Within ML-DFT-r2SCAN, Y$_{10}$Cr$_3$P$_6$Rh$_3$N$_{11}$ (space group P4/mmm, #123) is found to have a plasma frequency of 2.21 eV.